Machine-learning estimates, not calculations

estimated HSE06 run on m-hafnia, Nb atom occupying a Hf lattice site complexed with a C atom occupying a Hf lattice site (Nb_Hf–C_Hf) finished: binding energy (energy cost of separating the pair) for E_F = E_v + E_g/2 = 0.59 eV
surrogate HSE06 run on HZO (HfZrO4) (Pc), interstitial F atom complexed with an Al atom occupying a Hf lattice site (F_i–Al_Hf), an ordered alloy finished: binding energy (energy cost of separating the pair) for (Al_Hf–F_i)^{0} formed from Al_Hf^{0} + F_i^{0} = 1.48 eV
ML-predicted HSE06 run on theta-aluminum oxide, Te atom occupying an O lattice site complexed with a Ga atom occupying an Al lattice site (Te_O–Ga_Al) finished: binding energy (energy cost of separating the pair) for (Ga_Al–Te_O)^{0} formed from Ga_Al^{0} + Te_O^{0} = 0.3 eV
ML-predicted HSE06 run on cubic cadmium telluride, Mg atom occupying a Cd lattice site complexed with a Br atom occupying a Te lattice site (Mg_Cd–Br_Te) finished: binding energy (energy cost of separating the pair) for neutral defects = 0.2 eV
ML-predicted HSE06 run on A-type lanthana, Zr atom occupying a La lattice site complexed with a Li atom occupying a La lattice site (Zr_La–Li_La) (remark: shallow levels aren't counted) finished: (+2/+1) CTL above the VBM = 0.41 eV
ML-HSE06 run on fluorite calcium fluoride, interstitial N atom complexed with a vacant F site (N_i–Va_F) (remark: shallow levels aren't counted) finished: (-1/-2) CTL above the VBM = 9.29 eV
ML-estimated HSE06 run on 4H-silicon carbide (P6_3mc), Se atom occupying a Si lattice site complexed with a P atom occupying a C lattice site (Se_Si–P_C) (remark: shallow levels aren't counted) finished: (+3/+2) CTL above the VBM = 1.07 eV
ML-estimated HSE06 run on α-quartz SiO2 (P3221), Re on Si's site next to a vacancy of O finished: binding energy (energy cost of separating the pair) for p-type limit, E_F = E_v = -2.82 eV
ML-predicted HSE06 run on cubic indium phosphide (F-43m), interstitial Cu atom complexed with a Cl atom occupying a P lattice site (Cu_i–Cl_P) finished: binding energy (energy cost of separating the pair) for (Cl_P–Cu_i)^{+1} formed from Cl_P^{0} + Cu_i^{+1} = 0.29 eV
ML-HSE06 run on cubic gallium arsenide, interstitial Ni atom complexed with an interstitial Fe atom (Ni_i–Fe_i) finished: binding energy (energy cost of separating the pair) for (Fe_i–Ni_i)^{+2} formed from Fe_i^{+1} + Ni_i^{+1} = -0.02 eV
surrogate HSE06 run on BAs (F-43m), Hf migration by the interstitial mechanism, zinc-blende, charge +1 finished: migration barrier = 2.75 eV
surrogate r²SCAN run on YAG (Y3Al5O12) (Ia-3d), interstitial Zr (Zr_i) diffusion, garnet, q=+4 finished: migration barrier = 1.73 eV